# Output of a DFT surrogate for materials that may not exist (not calculations)

ML-HSE06 predicts that Mn3V4Sn3Ge2O21 [P-1] has an electronic permittivity of 4.30.

ML-r2SCAN+U and HSE06 predicts that TiFe3Ni3Ag3O11 [P2/c] has an electronic permittivity of 5.65.

ML-r²SCAN predicts that RbKSnO3 [P21/m] has an electronic permittivity by r2SCAN of 2.96.

ML-HSE06 predicts that Sc17NbMo3O36 [P1] has an electronic permittivity of 4.64.

ML-HSE06 predicts that CsCa(CO3)F [Imm2] has an electronic permittivity of 2.40.

ML-r²SCAN gives Sr2LaScO5 [C2/c] an electronic permittivity of 3.97.

ML-r²SCAN predicts that Li2HfZrAl2Ni2 [P-1] has an electronic permittivity of 20.0.

ML-HSE06 predicts that PbS2 [Pa-3] has an electronic permittivity of 7.90.

ML-r2SCAN and r2SCAN+rVV10 gives CdIn2Se4 [I-4] an electronic permittivity of 6.69.

ML-r²SCAN predicts that Nd2O3 [Ia-3] has an electronic permittivity by r2SCAN of 3.94.

ML-r²SCAN gives K2HgGeS4 [P-1] an electronic permittivity by r2SCAN of 4.37.

ML-r²SCAN predicts that Ag2(NO3)Br [Pnma] has an electronic permittivity of 3.95.

ML-r²SCAN predicts that Ca4Zn3NiO8 [P-1] has an electronic permittivity by r2SCAN of 4.13.

ML-HSE06 gives LiPdCrO4 [Imma] an electronic permittivity of 5.44.

ML-HSE06 predicts that MgIn2SnSe6 [Immm] has an electronic permittivity of 8.1.

ML-HSE06, on the structure from r2SCANh gives Sr6CdIr(BO3)6 [R-3] an electronic permittivity in HSE06 of 3.20.

ML-r²SCAN gives Mg5Al6SnSe9S6 [P31m] an electronic permittivity by r2SCAN of 5.34.

ML-r²SCAN predicts that Ba3Ca2Si2N6 [C2/c] has an electronic permittivity of 5.37.

ML-r²SCAN gives Ba3Si4Te6 [P21/m] an electronic permittivity by r2SCAN of 8.1.

ML-r²SCAN predicts that Al3Cd3Si2SnAs9 [P31] has an electronic permittivity of 10.6.

ML-HSE06+D3 predicts that AgGaS2 [Fd-3m] has an electronic permittivity of 8.7.

ML-HSE06 predicts that Cs3Li3V2O10 [Cm] has an electronic permittivity of 2.63.

ML-HSE06 predicts that BaMgO2 [P4/nmm] has an electronic permittivity of 3.54.

ML-r2SCANh gives AgAlS2 [P1] an electronic permittivity of 5.05.

ML-HSE06 gives LiSrYS3 [C2/m] an electronic permittivity of 4.83.

ML-r2SCANh gives Au(BrO2)(BrO3)4 [P21/c] an electronic permittivity of 3.43.

ML-r²SCAN gives RbAgSb2Se2S2 [P-1] an electronic permittivity by r2SCAN of 7.57.

ML-r²SCAN gives CdZnS2 [R3m] an electronic permittivity by r2SCAN of 5.51.

ML-HSEsol predicts that InGeAs [Imm2] has an electronic permittivity of 13.8.

ML-r²SCAN gives Ca3Sm2MoO9 [P-3m1] an electronic permittivity by r2SCAN of 4.36.

ML-r²SCAN predicts that SrNa2F8 [I422] has an electronic permittivity of 2.44.

ML-r²SCAN gives Th(SeO3)2 [P21/c] an electronic permittivity of 3.62.